Surrogate-model predictions

Q: What does surrogate r²SCAN+rVV10 give for the A15 Nb3Au(100)/body-centered cubic Nb(100) interface?
A: The work of separation is 4.4 J/m².

Task: estimate the surrogate r²SCAN+rVV10 result for C2/m CoGe(110) on Fm-3m Ag(110).
Answer: work of separation 2.17 J/m²

Q: What does surrogate r²SCAN+rVV10 give for P-6m2 WC(11-20) on I41md NbP(001)?
A: The work of separation is 4.57 J/m².

Task: estimate the surrogate r²SCAN+rVV10 result for Im-3m Mo(100) on Fm-3m CoSi2(110).
Answer: work of separation 4.48 J/m²

Q: What does surrogate r²SCAN+rVV10 give for the NaCl-type TbAs(100)/half-Heusler LiAlGe(110) interface (remark: this method failed a lab check: work of separation)?
A: The work of separation is 1.11 J/m².

Task: estimate the surrogate r²SCAN+rVV10 result for the tetragonal TiAl3(001)/orthorhombic Na2S5(011) interface (remark: this method failed a lab check: work of separation).
Answer: work of separation 2.43 J/m²

Q: What does surrogate r²SCAN+rVV10 give for the B1 TbTe(100)/tetragonal Nb3Si2(100) interface?
A: The work of separation is 1.77 J/m².

Task: estimate the surrogate r²SCAN+rVV10 result for C2/m TaSb2(20-1) on Fm-3m Ar(111) (remark: this method failed a lab check: work of separation).
Answer: work of separation 0.14 J/m²

Task: estimate the surrogate r²SCAN+rVV10 result for Pna21 BeSiN2(010) on Fm-3m SrTe(100).
Answer: work of separation 1.02 J/m²

Q: What does surrogate r²SCAN+rVV10 give for the rhombohedral Ba3Nb2O8(01-12)/γ-Mg2GeO4(110) interface?
A: The work of separation is 2 J/m².

Q: What does surrogate r²SCAN+rVV10 give for the orthorhombic ZrGe2(001)/hexagonal La(0001) interface?
A: The work of separation is 2.46 J/m².

Q: What does surrogate r²SCAN+rVV10 give for R-3m LaCuO2(01-12) on I4/mmm Sm2O2Te(103)?
A: The work of separation is 1.07 J/m².

Task: estimate the surrogate r²SCAN+rVV10 result for the high-temperature BaSiO3(001)/orthorhombic SrZnO2(001) interface.
Answer: work of separation 1.38 J/m²

Q: What does surrogate r²SCAN+rVV10 give for P63mc MoN(11-20) on Fm-3m Ba2MgWO6(111) (remark: this method failed a lab check: work of separation)?
A: The work of separation is 2.06 J/m².

Task: estimate the surrogate r²SCAN+rVV10 result for Y(0001) on B-ended MoB2(0001) (rhombohedral MoB2 structure) (remark: this method has passed no lab check, and failed one on pairs that react).
Answer: work of separation 4.48 J/m²

Task: estimate the surrogate r²SCAN+rVV10 result for the cubic Ir(111)/trigonal MgBr2(0001) interface (remark: this method failed a lab check: work of separation).
Answer: work of separation 0.37 J/m²